Estimates, from a fitted model

# ML-estimated C12 [gigapascals]; ML-estimated thermal conductivity λ [W/(cm K)]; ML-estimated atomic volume [Å³ per atom]; ML-estimated Young's modulus [GPa]
Sc3Yb: 32.0 0.067 28.1 56
Ti2CdSn2S7: 27.4 0.0066 21.8 58
Ho0.9Lu0.1: 27.0 0.09 30.9 64
K3LiAlNiF9: 36.6 0.024 12.84 86
Mo0.1V0.9 [Im-3m, cubic]: 131 0.23 13.98 126
Na3LiW2H12O14: 18.6 0.012 10.60 37.4
TiInNi: 80 0.055 16.45 151
HfO4Sr2: 72 0.030 14.94 177
K2AgBiCl6: 21.3 0.0042 29.3 21.2
Zr3Ag7AsS12: 42.1 0.0038 20.9 47.8
Cu0.97Ag0.03: 119 3.3 11.96 126
Mn3.86Ge0.14: 70 0.050 12.30 187
TlSn2: 44.4 0.20 27.9 30.0
La21Sn7C12Rh8: 52 0.013 23.4 90
ReTaPd: 234 0.29 15.63 291
Y6MoS12: 45.8 0.015 21.7 85
Ti0.9Nb0.1C0.91: 120 0.35 10.69 467
Zn0.4Ni0.6: 120 0.70 11.95 165
Ar0.95S0.05: 2.63 0.024 35.8 6.5
ClNi: 33.2 0.13 17.87 43.2
DyMn4Mo2Ga6: 71 0.09 15.36 188
CoF5Mg: 25.2 0.037 12.01 92
MnCuNi: 111 0.41 12.46 155
SeS3: 4.94 0.020 25.5 17.9